| Crystal | Space group | System | Functional | Remark | Result |
|---|---|---|---|---|---|
| non-crystalline SiMgOxNy (Si:Mg = 87:13, O:N = 63:37) | - | - | an ML model of a learned potential | - | density 2.64 g/cm³ |
| InMgPd | Pnma | - | ML-PBEsol + SOC | - | resistivity at 300 K 11.7 μΩ cm |
| a-Si0.7Mg0.3O1.7/monolayer MoTe2 interface | - | - | ML-r2SCAN with hybrid band edges | a learned potential made the glass; this method failed a lab check | electron barrier 2.24 eV |
| a-Al2O3 covered by crystalline Ta3WN4, with 7 O/nm² at the interface | - | - | ML-r²SCAN | a learned potential made the glass | unrelaxed work of separation 3.61 J/m² |
| Pa3Zn2Zr2 | C2/m | - | ML-r²SCAN | - | resistivity at 300 K 86 μΩ cm |
| strontium selenite (SrSeO3) | C2221 | - | ML-r2SCAN+U | - | hole mass 3.4 m_e |
| a-Nb0.6Hf0.4O2.3/3C-SiC interface | - | - | ML-r2SCAN with hybrid band edges | a learned potential made the glass; this method failed a lab check | electron barrier 1.01 eV |
| Bi(0001) on KTaO3(110) (cubic perovskite structure) | - | - | ML-r2SCAN+rVV10 with HSE06 band edges | - | electron barrier -0.24 eV |
| CdS/In0.0625Al0.9375As0.5625P0.4375 on GaAs(001) | - | - | ML-HSE06 + SOC | this method failed a lab check | hole barrier from the first layer into the second -0.82 eV |
| IrO2(110)/monolayer antimonene | - | - | ML-r2SCAN+rVV10 with HSE06 band edges | this method failed a lab check | electron barrier 0.81 eV |
| WSi2 on β-Ga2O3(001) | - | - | ML-r²SCAN | - | interface energy 1.84 J/m² |
| potassium lutetium sulfide (KLuS2) | R-3m | - | ML-r²SCAN | - | static dielectric constant 10.9 |
| F6NaTl2W | C2/m | absolute temperature 300 K | ML-r2SCAN+U | - | isotopically pure lattice thermal conductivity 0.67 W/(m K) |
| phosphorus (P) | R-3m | dilute Hf dopant | ML-r2SCAN+rVV10 | - | heat of solution from its element -0.61 eV |
| tetragonal Zr9S2(001)/rhombohedral PtCoO2(01-12) interface | - | - | ML-r2SCAN+rVV10 | this method failed a lab check | work of separation 4.12 J/m² |
| Ba16O32RhZr7 | P4/mmm | (2 2 1) facet | ML-r²SCAN | - | ionization potential 2.87 eV |
| AgAsO5Ti | C2/c | Ti interstitial migration, ion charge: 1, path: the easiest | ML-r2SCAN on a learned potential's paths | - | migration barrier 1.46 eV |
| OPYZn | R-3m | N-on-O substitution (N_O), in the growth environment that most promotes this defect | ML-r2SCAN with HSE06 band edges | further charges may be stable | formation energy with Fermi level in mid gap -0.26 eV |
| TmSnPdPtAu | Pm | - | ML-r²SCAN | 4f levels left out | predicted band gap 0.00 eV |
| BaEuF2I2 | P4mm | F vacancy (V_F), in the growth environment that most promotes this defect | ML-r2SCAN+rVV10 with HSE06 band edges | further charges may be stable | formation energy with Fermi level in mid gap 0.77 eV |
| non-crystalline P0.61Ti0.26Hf0.13O2.305 | - | - | ML-r²SCAN | a learned potential made the glass | static dielectric constant 9.5 |
| C20H36Sn2 | P-1 | - | ML-r2SCAN+rVV10 | - | formation energy -0.07 eV per atom |
| NSnTi3 | Cmcm | - | ML-PBEsol | - | resistivity at 300 K 39.5 μΩ cm |
| Br3F5Pt2 | P2/c | - | ML-r2SCAN+rVV10 | - | predicted band gap 1.25 eV |